These calculated values have been blurred a little, so none is exact.

Based on approximate PBE0, the association energy (P(Ge) (q = -1) + V(O) (q = 0) → (P(Ge)-V(O)) (q = -1), positive = bound) for the phosphorus-vacancy pair (PGe–VO) in hexagonal GeO2 (remark: the host may rearrange around P_Ge(-1)) is estimated at about -0.09 eV.
Our approximate r²SCAN estimate of the (2-/3-) defect level above the top of the valence band for the lithium-vacancy pair (LiZn–VZn) in sphalerite ZnSe (remark: Li_Zn–v_Zn can rearrange into a lower defect) is about 1.23 eV.
This section concerns the chlorine-chlorine pair (ClTe–ClTe) in ZnTe (F-43m), whose metastable (2+/+) defect level below the bottom of the conduction band in approximate HSE06 is about 0.6 eV.
The p-type SBH for TiN on BP(001) (remark: this method failed a lab check: a barrier's change between two contacts on one III–V crystal; this method failed a lab check: a barrier's change between two nitrides or other such compounds on Si or Ge), according to approximate r2SCAN with HSE06 band edges, is about 1.17 eV.
With exchange and correlation described by approximate r2SCAN+rVV10 with HSE06 band edges, the VBO (film − the substrate) for trigonal CdAs2O6(10-11) with a monoclinic Nb2O5(001) overlayer is 0.70 eV.
The approximate HSE06 result for the metastable (0/-) defect level above the top of the valence band of B on C's site next to Mg on Si's site in 4H-SiC (P63mc) (remark: B_C–Mg_Si can rearrange into a lower defect) is 1.11 eV.
We report the approximate r²SCAN diffusion activation energy Q for diffusion of the In(Mo)-V(Mo) complex in Mo (Im-3m, bcc) as about 4.18 eV.
